These calculated values have been blurred a little, so none is exact.

Approximate HSE06 predicts the barrier height for electrons going from Ge to GaAs for the interface of GaAs on Ge(001) to be about -0.36 eV.
At the approximate HSE06 level, the barrier height for electrons going from Si0.25Ge0.75 to Ge for the interface of Ge on Si0.25Ge0.75(001) (remark: the alloy is an ordered stand-in) is 0.09 eV.
The approximate r2SCAN functional places the barrier height for electrons going from GaSb to InAs for the interface of InAs on GaSb(001) at -0.78 eV.
With the approximate HSE06 functional, the barrier height for electrons going from Si to Si0.5Ge0.5 for the interface between the Si0.5Ge0.5 film and the Si(001) substrate (remark: the alloy is an ordered stand-in) works out to 0.07 eV.
The approximate HSE06 data give the barrier height for electrons going from Si to Ge for the interface of germanium grown on (110) silicon as about -0.02 eV.
The approximate r2SCAN number for the barrier height for electrons going from Si to Ge of the interface of Ge on Si(110) is 0.10 eV.
When the interface of germanium grown on (001) silicon is treated with approximate r2SCAN, the barrier height for electrons going from Si to Ge is 0.23 eV.
Within approximate HSE06, the barrier height for electrons going from InP to In0.5Ga0.5As for the interface of In0.5Ga0.5As on InP(001) comes to about -0.48 eV.
For the barrier height for electrons going from Si to Si0.5Ge0.5 of the interface between the Si0.5Ge0.5 film and the Si(110) substrate (remark: the alloy is an ordered stand-in), approximate HSE06 yields about 0.0 eV.
Entry for the interface between the Si0.75Ge0.25 film and the Si(110) substrate (remark: the alloy is an ordered stand-in): approximate HSE06 barrier height for electrons going from Si to Si0.75Ge0.25 = about -0.16 eV.
Turning to the interface of In0.5Al0.5As on InP(001), the approximate r2SCAN barrier height for electrons going from InP to In0.5Al0.5As amounts to 0.33 eV.
